A fitted model's guesses for materials that may not exist.

orthorhombic silver thioarsenate [Pmn2_1], point defect v_Ag by ML-HSE06 hybrid DFT (remark: further charges may be stable) -> charge-state transition level (0/−1) referenced to the VBM 0.10 eV
rhombohedral Ba4Nb2TeO12 [R3m], point defect Sb_Te by ML-r2SCAN with HSE06 band edges (remark: further charges may be stable) -> charge-state transition level (0/−1) referenced to the VBM 0.92 eV
BiRuSe [P21/c], I on Se's site by ML-r2SCAN with HSE06 band edges (remark: further charges may be stable) -> charge-state transition level (0/−1) referenced to the VBM 0.93 eV
orthorhombic barium copper sulfur fluoride [Cmme], point defect v_Cu by ML-HSE06 hybrid DFT (remark: further charges may be stable) -> charge-state transition level (0/−1) referenced to the VBM 0.07 eV
tetragonal ordered CaMgGe0.5Si0.5 [P4mm], point defect v_Mg by ML-r2SCAN with HSE06 band edges (remark: further charges may be stable) -> charge-state transition level (0/−1) referenced to the VBM 0.00 eV
monoclinic BaHGe2P3 [P2_1/m], point defect C_P by ML-r2SCAN with HSE06 band edges (remark: further charges may be stable) -> charge-state transition level (0/−1) referenced to the VBM 0.20 eV
tetragonal Cu2AlBSe4 [I-4], point defect Mn_Al by ML-r2SCAN with HSE06 band edges (remark: further charges may be stable) -> charge-state transition level (0/−1) referenced to the VBM 0.64 eV
orthorhombic scandium oxychloride [Pmmn], point defect Mg_Sc by ML-DD-RSH-CAM (remark: further charges may be stable) -> charge-state transition level (0/−1) referenced to the VBM 1.94 eV